Properties predicted by machine learning for materials that may not exist (not simulated directly)

amorphous Ge$_{45}$Te$_{29}$B$_{26}$ / ML-r2SCAN+rVV10 (remark: a learned potential made the glass) / energy of formation ΔE$_{f}$ 0.1 eV atom⁻¹
LiBe2BO4 (space group I-42m), (001) surface, from the bulk band edges / ML-HSE06 / ionization potential (IP) 7.7 eV
GaN (0001)–Gd$_{3}$Si$_{5}$ interface / ML-r2SCAN / specific interfacial energy 0.5 J/m2
BiScO$_{3}$/Ba$_{x}$Sr$_{1-x}$HfO$_{3}$ (x = 0.5) heterostructure, (001) orientation, at the in-plane lattice constant of Sr$_{0.5}$Pb$_{0.5}$TiO$_{3}$ / an ML model of a dielectric-dependent hybrid + spin-orbit coupling (remark: this method failed a lab check) / E$_{c}$(Ba$_{0.5}$Sr$_{0.5}$HfO$_{3}$) - E$_{c}$(BiScO$_{3}$) 1.1 eV
single-layer h-BN supported on Nb$_{2}$CS$_{2}$ / ML-r2SCAN+rVV10 with HSE06 band edges (remark: this method failed a lab check) / electron Schottky barrier 4.0 eV
RbYS$_{2}$ (11$\bar{2}$0)/trigonal SiO$_{2}$ (01$\bar{1}$1) interface / ML-r2SCAN+rVV10 (remark: this method failed a lab check) / ideal work of separation (W$_{sep}$) 1.1 J/m2
post-perovskite NaIrO$_{3}$ / ML-r2SCAN / bulk elastic modulus 116 GPa
rhombohedral Bi$_{6}$WO$_{12}$ (space group R$\bar{3}$), O self-interstitial (O$_\text{i}$) / ML-r2SCAN+rVV10 with HSE06 band edges (remark: further charges may be stable) / (0/−1) charge transition level above the VBM 1.0 eV
CrP2 on AlGaN2(0001) / ML-r2SCAN / specific interfacial energy 1.7 J/m2
crystalline WYN$_{2}$–a-HfO$_{2}$ interface, with 4.5 O/nm² at the interface / ML-r2SCAN (remark: a learned potential made the glass) / work of adhesion W$_{ad}$ for rigid separation 4.1 J/m2
inverse Heusler Fe$_{2}$RhSi(210) surface / ML-r2SCAN / surface energy γ 2.2 J/m2
CuZn (110) deposited on LaAlO$_{3}$ (10$\bar{1}$0) (rhombohedral perovskite structure) / ML-r2SCAN+rVV10 with HSE06 band edges / electron Schottky barrier 1.9 eV
rhombohedral Ra$_{3}$Mn$_{2}$O$_{8}$ (space group R$\bar{3}$m) / ML-r2SCAN+U / m$_{e}$* 4 m0
amorphous Se38W36Ca26 oxide / ML-r2SCAN with HSE06's shift (remark: a learned potential made the glass; this method failed a lab check) / estimated Tauc bandgap E$_{g}$ 4.4 eV
tetragonal Li$_{5}$Hf$_{6}$NiCu$_{24}$ (space group P$\bar{4}$m2) / ML-PBEsol / formation energy -0.1 eV atom⁻¹
P63/mmc InSe(0001) on P3221 SiO2(10-10) / ML-r2SCAN+rVV10 with HSE06 band edges / E$_{v}$(InSe) - E$_{v}$(SiO$_{2}$) 3.6 eV
Pb2IrO6 (space group Pbcn) / ML-r2SCAN / estimated energy gap 0.0 eV
3C-SiC (001)–Sc$_{3}$RuC$_{4}$ interface / ML-r2SCAN with HSE06 band edges (remark: this method failed a lab check) / electron Schottky barrier 0.2 eV
SnTi4C5 (space group R-3m) / ML-r2SCAN, quasi-harmonic to first order / r2SCAN-calculated average linear thermal expansivity at T = 300 K 8 10⁻⁶/K
tetragonal Cu$_{2}$CoF$_{8}$ (space group I422) / ML-HSE06 / estimated energy gap 1.5 eV
Mg3Mo on amorphous ZrO2 / ML-r2SCAN (remark: a learned potential made the glass) / work of adhesion W$_{ad}$ for rigid separation 2.0 J/m2
orthorhombic VNi$_{15}$Al$_{4}$(001) surface (space group Pmmm) / ML-r2SCAN / work function Φ 4.7 eV
triclinic LiGdSn$_{6}$Ge$_{4}$O$_{16}$ (space group P$\bar{1}$) / ML-r2SCAN and HSE06 / clamped-ion dielectric permittivity ε(∞) 4.2
I41md NbP(103) on P42/mnm ZnF2(100), fit 3 / ML-r2SCAN+rVV10 (remark: this method failed a lab check) / ideal work of separation (W$_{sep}$) 0.9 J/m2